Approximate values from a learned model for materials that may not exist (not first-principles results):

When W₂Si₃ [C2/m] is calculated with ML-DFT-r2SCAN, the RMS Fermi velocity is 4.81 ×10⁵ m/s.
When Al₂SrGe₂O₈ [C2/c] is calculated with ML-r²SCAN shifted to the HSE06 gap, the direct optical absorption onset E_onset at 10 μm⁻¹ is 7.01 eV.
When GaAgScLa [F4̄3m] is calculated with ML-DFT-r2SCAN, the optical reflectivity R at 633 nm is 50.4 %.
We ran ML-DFT-r2SCAN on VNb₃Hf₃Y [P4/mmm] and found that its logarithmic volume derivative of the magnetic moment is 2.00.